Compound  Symmetry  Case  Functional  Remark  Result
ZrTaSiTe2  P4/nmm  -  ML-DFT (PBEsol)  -  compression modulus 49.5 GPa
monoclinic Gd2MoO6  -  (131) face  ML-r2SCAN+rVV10  -  surface energy per unit area 1.07 J/m²
magnesium zinc aluminum oxide MgZnAl4O8  F-43m  (110) face  ML-r2SCAN meta-GGA  -  VBM depth below vacuum 6.31 eV
RbSmS2(10-14) (R-3m) deposited on GaAs(110) (F-43m)  -  -  ML-r2SCAN+rVV10 with HSE06 band edges  4f levels left out  band offset VBM(RbSmS2) − VBM(GaAs) -1.30 eV
O6Sb2PTe3  P2_1/m  -  ML-r2SCAN+rVV10  -  compression modulus 33.1 GPa
amorphous Y0.53Sc0.47O1.5  -  -  ML-r2SCAN+rVV10  a learned potential made the glass  modulus of elasticity in tension 123 GPa
Pd(111) on ZrSiO4(101) (zircon structure)  -  -  ML-r2SCAN+rVV10 with HSE06 band edges  -  n-SBH 3.82 eV
Zr2N2Se  P63/mmc  at 300 K  ML-r2SCAN meta-GGA  -  κ_lat without phonon-isotope scattering 20.1 W/m·K
amorphous SiO2 with a Tc3Cu overlayer  -  -  ML-r2SCAN meta-GGA  a learned potential made the glass  unrelaxed W_sep 0.95 J/m²
amorphous Al2O3 with an AgRh overlayer  -  -  ML-r2SCAN meta-GGA  a learned potential made the glass  unrelaxed W_sep 0.62 J/m²
Au(001)/antifluorite-type Na2O(111)  -  -  ML-r2SCAN+rVV10 with HSE06 band edges  -  n-SBH 2.60 eV
cesium indium oxide Cs2InO3  Cmcm  -  ML-r2SCAN+U  -  compression modulus 37.8 GPa
1L-MoSi2N4 contacted by NiAl(110)  -  -  ML-r2SCAN+rVV10 with HSE06 band edges  this method failed a lab check  n-SBH 1.02 eV
1L-MoSi2N4 contacted by Ag(100)  -  -  ML-r2SCAN+rVV10 with HSE06 band edges  this method failed a lab check  n-SBH 0.09 eV
lutetium iron phosphide LuFe4P2  P4_2/mnm  -  ML-r2SCAN meta-GGA  -  E_form -0.61 eV per atom
I-43d Sc4C3(100) on F-43m GaAs(111)A, fit 3  -  -  ML-r2SCAN+rVV10 with HSE06 band edges  -  band offset VBM(Sc4C3) − VBM(GaAs) 0.60 eV
magnesium tungsten oxide Mg3WO6  R-3  In incorporated on the O sublattice  ML-r2SCAN with HSE06 band edges  further charges may be stable  ε(+1/0) − Ev 3.85 eV
LaB3O6  C2/c  -  ML-r2SCAN meta-GGA  -  static εr 9.2
Sc8Ag2Mg intermetallic  C2/m  -  ML-r2SCAN meta-GGA  -  Drude plasma frequency 1.51 eV
BaAgSb(10-10) (P6_3/mmc) with a Ti(10-10) (P6_3/mmc) overlayer, fit 2  -  -  ML-r2SCAN+rVV10  this method failed a lab check  work of interfacial separation 1.92 J/m²
Li9Bi7Te3S12  Cm  -  ML-r2SCAN and r2SCAN+rVV10  -  electronic dielectric constant 9.0
actinium copper tin sulfide Ac3CuSnS7  P6_3  missing S atom, growth conditions giving the lowest defect formation energy  ML-r2SCAN with HSE06 band edges  further charges may be stable  E_form (EF at midgap) 1.01 eV
CTe2  Cmce  (100) face  ML-r2SCAN+rVV10  -  VBM depth below vacuum 5.21 eV
AgCu2PCd4  I-42m  neutral Cu vacancy, Cu-rich  ML-r2SCAN meta-GGA  -  E_f 0.20 eV